This document contains no calculations or measurements, only machine-learned estimates of what each named method would give. Some random noise has been added.

Within the ML-predicted HSE06 approximation, the binding energy Eb (positive means attraction) for neutral pair from neutral constituents for a silver–hafnium defect pair (Ag_{i}–Hf_{i}) in wurtzite BeO takes the value -0.9 eV.
With exchange and correlation described by ML-predicted HSE06, the association energy (neutral pair from neutral constituents, positive = bound) for the Cr-Mn pair (Cr(Hf)–Mn(i)) in hafnium oxide (HfO2) (Pca21) is about 6.7 eV.
The entry for interstitial Nb next to interstitial Pt in rutile SnO2 (P42/mnm) records the ML-predicted HSE06 pair binding energy (neutral pair from neutral constituents, energy released on pairing) as about 0.9 eV.
In ML-predicted HSE06, the association energy (energy released on pairing, with all species neutral) associated with the nearest-neighbour pair of one B atom adsorbed on the sheet and a vacancy left by a missing S atom in ML MoS2 is 3.4 eV.
For the complex formed by nitrogen-site selenium and a nitrogen vacancy in AlN (aluminum nitride), ML-predicted HSE06 gives the binding energy E$_{b}$ (neutral defects, positive = bound) as 1.3 eV.
Going by ML-predicted HSE06, the pairing energy (neutral defects, positive if bound) for the Hf-Bi pair (Hf$_\text{i}$–Bi$_\text{Ti}$) in antiferrodistortive strontium titanate should be 1.22 eV.
ML-predicted HSE06 predicts the pairing energy (> 0 is attractive) for neutral defects for a vacancy of O next to Re on Ce's site in ceria (CeO2) (Fm-3m) to be 0.80 eV.
Here the defect-defect binding energy for the 1NN complex of one P atom in place of a host S atom with one C atom adsorbed on the sheet in ML MoS2 (remark: all defects neutral) is given by ML-predicted HSE06 as 0.86 eV.
What does ML-predicted HSE06 give for the neutral binding energy (referenced to the two isolated neutral defects, positive if pairing is favoured) of a vacant Te site directly beside a vacancy left by a missing Te atom in ML MoTe2? 1.21 eV.
Next is ML MoS2 with an adsorbed Co atom sitting right next to the Ca-on-Mo substitution (remark: all defects neutral), where ML-predicted HSE06 puts the binding energy at about 2.2 eV.
Our ML-predicted HSE06 estimate of the binding energy E_b (> 0 is attractive) for neutral defects for a defect pair of substitutional Cd on the Ga site and an interstitial C atom in CuAu-I ordered In0.5Ga0.5As (P-4m2, No. 115, compositionally ordered alloy) is 1.1 eV.
